Neural-network predictions for materials that may not exist:

We ran ML-r2SCAN+rVV10 on Br12 Hg7 Ru1 (#159) and found that its electron mass (in the ab plane) is 0.40 m_e. When MgAlIO6 (P42nm) is calculated with ML-DFT (r2SCAN), the electron mass (in the ab plane) is 0.48 m_e. We ran ML-r2SCAN+rVV10 on Al7CdCuTe4Se8 (I-4) and found that its electron mass (in the ab plane) is 0.286 m_e. When Cu3 O3 S1 Ta1 (#160) is calculated with ML-DFT (r2SCAN), the electron mass (in the ab plane) is 0.59 m_e. When Fe2 Ga1 O6 V1 (#146) is calculated with ML-r2SCAN+U, the electron mass (in the ab plane) is 5.6 m_e. When ordered AlSb0.75As0.25 (#121) is calculated with ML-r2SCAN+rVV10, the electron mass (in the ab plane) is 0.30 m_e. We ran ML-DFT (r2SCAN) on Cr1 O6 Ta1 Tl1 (#149) and found that its electron mass (in the ab plane) is 2.24 m_e. When O4 Rh1 Sb1 (#109) is calculated with ML-r2SCAN+U, the electron mass (in the ab plane) is 0.50 m_e. When BiCoO3 (R-3) is calculated with ML-DFT (r2SCAN), the electron mass (in the ab plane) is 1.68 m_e. We ran ML-r2SCAN+U on Cr1 Fr1 O8 W2 (#121) and found that its electron mass (in the ab plane) is 2.06 m_e. We ran ML-r2SCAN+rVV10 on Rb1 S2 Tb1 (#166) and found that its electron mass (in the ab plane) is 0.49 m_e. We ran ML-DFT (r2SCAN) on Mg2TiZrO6 (R3) and found that its electron mass (in the ab plane) is 6.1 m_e. We ran ML-DFT (r2SCAN) on Mo3 Nb4 O31 Sb8 (#130) and found that its electron mass (in the ab plane) is 2.29 m_e. We ran ML-r2SCAN+rVV10 on HgCr2S7 (P32) and found that its electron mass (in the ab plane) is 2.87 m_e. We ran ML-DFT (r2SCAN) on NaKRuF6 (P312) and found that its electron mass (in the ab plane) is 47 m_e. When Cl6 Fr1 Sc1 Sr1 (#163) is calculated with ML-r2SCAN+rVV10, the electron mass (in the ab plane) is 24.3 m_e.